crystal & symmetry & case & method & remark & result \\
\hline
crystalline Zr3TiN4 on amorphous ZrO2, with 7 O/nm² at the interface & - & - & ML-r2SCAN meta-GGA & a learned potential made the glass; this method failed a lab check & effective work function of the metal on the dielectric 4.39 eV \\
a-(HfO2)0.56(MgO)0.44 & - & - & ML-r2SCAN meta-GGA & a learned potential made the glass & ε_s 16.1 \\
rubidium barium bromide RbBaBr3 & Pnma & - & ML-r2SCAN+rVV10 & - & compression modulus 17.2 GPa \\
intermetallic LuZn2Ga & Fm-3m & - & ML-r2SCAN meta-GGA & - & formation energy per atom -0.34 eV atom⁻¹ \\
Cu5O5N & P-1 & - & ML-r2SCAN+U & without LO-TO splitting & highest phonon wavenumber at q = 0 (without LO–TO splitting) 1496 cm⁻¹ \\
La2AlZn10Cu2Ni2 & P1 & - & ML-r2SCAN meta-GGA & - & compression modulus 94 GPa \\
IrNi on amorphous ZrO2 with 7 O/nm² between them & - & - & ML-r2SCAN meta-GGA & a learned potential made the glass & unrelaxed work of separation 2.26 J m-2 \\
amorphous Hf91Al9 oxide & - & - & ML-r2SCAN+rVV10 & a learned potential made the glass & formation energy relative to the pure elements -3.69 eV atom⁻¹ \\
Eu3Mg25InPt6Au3(121) surface & P21/m & - & ML-r2SCAN meta-GGA & - & surface energy γ 0.94 J m-2 \\
strontium hafnium sulfide SrHf7S12 & Cmcm & - & ML-r2SCAN meta-GGA & - & estimated bandgap 0.00 eV \\
intermetallic Ni5Pt & Cmmm & - & ML-r2SCAN meta-GGA & - & intrinsic resistivity at 300 K 3.51 uOhm cm \\
Mg4GeS5 & R-3m & - & ML-r2SCAN+rVV10 & - & conduction-band effective mass 0.40 mₑ \\
MgY3N & Pm-3m & - & ML-r2SCAN meta-GGA & - & compression modulus 74 GPa \\
a-Ge15As25Se49S11 & - & - & ML-r2SCAN+D3 & a learned potential made the glass & estimated band gap excluding tail states 1.80 eV \\
manganese bismuth platinum oxide Mn6Bi5Pt4O25 & Cm & - & ML-r2SCAN+U, with HSE06's ε∞ & - & low-frequency dielectric constant 25.0 \\
zirconium zinc antimonide ZrZnSb & Pnma & (101) slab & ML-RPBE & - & ΔE_ads(COOH) at the RPBE level -1.33 eV \\
GaN (0001) covered by Pd & - & - & ML-r2SCAN meta-GGA & - & interfacial energy per unit area (γ_int) 0.17 J m-2 \\
Fe on ZnTe(001) & - & - & ML-r2SCAN meta-GGA & - & interfacial energy per unit area (γ_int) 3.39 J m-2 \\
manganese cobalt aluminum germanide MnCo4Al2Ge & R-3m & - & ML-r2SCAN meta-GGA & - & shear modulus μ 112 GPa \\
BaZnO2 (10-10) [P3121] grown on RbLuS2 (0001) [R-3m] & - & - & ML-r2SCAN+rVV10 with HSE06 band edges & - & valence-band edge of BaZnO2 above that of RbLuS2 -1.29 eV \\
beryllium zinc cobalt selenide Be3Zn4CoSe8 & P-4m2 & (112) slab, from the bulk band edges & ML-r2SCAN meta-GGA & - & ionization potential 5.80 eV \\
VTa on amorphous HfSiO4 & - & - & ML-r2SCAN meta-GGA & a learned potential made the glass; this method failed a lab check & effective work function of the metal on the dielectric 4.14 eV \\
YSc3Ni2S6 & C2/c & - & ML-r2SCAN meta-GGA & - & optical dielectric constant calculated with r2SCAN 12.5 \\
K10Sn5Se9O6 & Fmm2 & - & ML-HSE06 hybrid DFT & - & optical dielectric constant 3.72 \\